# Properties predicted by machine learning (not simulated directly)

Within ML-DFT (r2SCAN), Ba1 O7 S2 (P-1) is found to have a polaron mass for electrons of 1.96 m0.
Within ML-r2SCAN+rVV10 and r2SCAN, Ac1 Rb3 Te6 U2 (C2/m) is found to have a polaron mass for electrons of 0.59 m0.
Within ML-r2SCAN+rVV10 and r2SCAN, Po1 Sc1 Se3 (R-3) is found to have a polaron mass for electrons of 0.81 m0.
Al1 B1 Mg2 O5 (C2/c) was studied in ML-DFT (r2SCAN), where its polaron mass for electrons equals 0.64 m0.
As24 In16 Si3 Y2 Zn3 (I-42m) was studied in ML-DFT (r2SCAN), where its polaron mass for electrons equals 0.069 m0.
Ba6Ca7F26 (Immm) was studied in ML-DFT (r2SCAN), where its polaron mass for electrons equals 2.03 m0.
Within ML-DFT (r2SCAN), ordered BaSn0.5Si0.5As2 (P-4) is found to have a polaron mass for electrons of 0.61 m0.
Mg1 O3 Ti1 (R-3) was studied in ML-DFT (r2SCAN), where its polaron mass for electrons equals 14.0 m0.
Within ML-DFT (r2SCAN), Ba14 Be2 S1 Se24 Zn9 (P1) is found to have a polaron mass for electrons of 0.52 m0.
Within ML-DFT (r2SCAN), Bi2 Ge1 O5 (C2/c) is found to have a polaron mass for electrons of 1.63 m0.
In1 O5 Sr1 V1 (C2/c) was studied in ML-DFT (r2SCAN), where its polaron mass for electrons equals 3.59 m0.
Within ML-DFT (r2SCAN), O7 Si2 Tb2 (Fd-3m) is found to have a polaron mass for electrons of 1.20 m0.